Estimates, from a fitted model

For each compound: ML-estimated bulk modulus K [GPa]; ML-estimated formation enthalpy [eV per atom]
As₀.₀₆P₀.₉₄ = 25.1 -0.03
Ga-Ru compound Ga₇Ru₃ = 155 -0.40
Hf₂Sn₀.₉₅Tl₀.₀₅C (hafnium tin thallium carbide) = 165 -0.83
Yb1.97Dy0.03O3 = 149 -3.77
MgZrF₆ (magnesium zirconium fluoride) = 54 -3.97
La₀.₀₆Nd₁.₉₄Ru₂O₇ (lanthanum neodymium ruthenium oxide) = 183 -2.44
Mg₂Cu₂NiSe₂O₂ = 76 -1.26
Hf-Pt compound HfPt₁₂ = 271 -0.29
Ca₁₀(AsO₄)₆(OH)₂ = 81 -2.55
Si₀.₀₁Al₀.₉₉ = 78 -0.06
Bi₂Cu₀.₀₁S₂.₉Se₀.₁ = 37.1 -0.31
CsCaAs (cesium calcium arsenide) = 22.9 -1.01
Mn₃Ga₄Ru₃O₁₅ (manganese gallium ruthenium oxide) = 161 -1.81
NdB(SbO₄)₂ = 117 -2.36
Ge₀.₈₅Ti₀.₁₅O₂ = 150 -2.12
Zn₄Fe₆TeO₁₂ = 131 -1.58